ML-r2SCAN with HSE06 band edges predicts that a Rh$_2$Si contact to SiGe(001) (remark: this method failed a lab check) has an electron barrier of 0.75 eV.
ML-DFT (r2SCAN) predicts that an amorphous SiO$_2$/HfO$_2$ gate stack with 75% Ac–25% V oxide dipole layer (remark: a learned potential made the glass; this method failed a lab check; the HfO2 is largely crystalline) has a threshold shift of -0.511 V.
ML-r2SCAN with HSE06 band edges gives AuZn on CdSe(000-1) (remark: this method failed a lab check) an electron barrier of 0.08 eV.
an ML model of the study of adsorption in HSE06 (starting from r2SCAN's structures) gives the (101) face of orthorhombic LiSbO$_2$ (Pbcn) an adsorption energy of OH by HSE06 of 1.63 eV.
ML-HSE06 + spin-orbit coupling gives In0.3125Al0.6875N/HgS on GaN(0001) (remark: this method failed a lab check) an electron barrier from the first layer into the second of -1.34 eV.
ML-DFT (r2SCAN) gives tetragonal Ga$_2$Mg$_3$O$_6$ (I4/mmm) a formation energy of -2.43 eV per atom.
ML-r2SCAN+rVV10 gives amorphous B78P17Sr5 oxide (remark: a learned potential made the glass) a density of 2.25 g/cm³.
ML-DFT (r2SCAN) gives the S impurity in Ru at T = 400 K a free energy of segregation to grain boundaries of -1.71 eV.
ML-DFT (r2SCAN) gives amorphous Nb83Ni12Y5 oxide (remark: a learned potential made the glass) a static dielectric constant of 22.8.
ML-DFT (r2SCAN) predicts that the (210) face of cubic WNdCaNaO$_6$ (F-43m) (remark: 4f levels left out) has an ionization potential of 5.56 eV.
ML-r2SCAN+rVV10 gives Zr-terminated calcium zirconate (010) covered by magnesium(0001) (remark: this method failed a lab check) a work of separation of 0.90 J/m².
an ML model of a dielectric-dependent hybrid + spin-orbit coupling gives the interface of β-AlIn$_{0.5}$Ga$_{0.5}$O$_3$ with β-In$_{0.25}$Ga$_{1.75}$O$_3$ on β-Al$_{0.75}$Ga$_{1.25}$O$_3$(001) (remark: this method failed a lab check) an electron barrier from the first layer into the second of -0.24 eV.
an ML model of a learned potential gives As$_{0.36}$Se$_{0.64}$ glass a density of 4.23 g/cm³.
ML-DFT (r2SCAN) predicts that monoclinic DySbO$_3$ (P2/m) has a static dielectric constant of 12.3.
ML-r2SCAN+rVV10 with HSE06 band edges gives the Li$_{\mathrm{Cd}}$ defect in orthorhombic SnCdAg$_2$Se$_2$S$_2$ (Fmm2) (growth conditions giving the lowest defect formation energy) (remark: further charges may be stable) a formation energy with Fermi level in mid gap of 0.36 eV.
ML-RPBE gives the (201) face of orthorhombic ScY$_2$La$_3$ (Cmmm) an adsorption energy of H by RPBE of -0.85 eV.
ML-r2SCAN with HSE06 band edges predicts that the Zr$_{\mathrm{La}}$ defect in rhombohedral Al$_2$YLaO$_6$ (R32) (remark: further charges may be stable) has a transition level above valence band (+1/0) of 4.79 eV.
ML-r2SCAN+rVV10 predicts that trigonal BiNaKFr (P-3m1) has an estimated band gap of 0.24 eV.
ML-DFT (r2SCAN) predicts that orthorhombic SnGe$_3$IrPt$_3$O$_{16}$ (Pmma) has a bulk modulus of 253 GPa.
ML-hybrid DFT (HSE06) predicts that monoclinic PtGeSe$_4$ (C2/m) has an estimated band gap of 0.98 eV.
ML-hybrid DFT (HSE06) predicts that triclinic SrMnTe$_2$O$_8$ (P-1) has an estimated band gap of 2.41 eV.
ML-r2SCAN+rVV10 predicts that the (010) surface of BaGaAs (Cm) (from the bulk band edges) has an ionization potential of 3.25 eV.
ML-r2SCAN+U predicts that triclinic Sn$_6$AgGa$_3$Na$_2$O$_{18}$ (P-1) has a shear modulus of 42.0 GPa.
an ML model of the study of adsorption in HSE06+D4 (starting from r2SCAN+rVV10's structures) gives the (110) face of cubic MgMnTi$_2$ (Fm-3m) an adsorption energy of S by HSE06+D4 of -3.55 eV.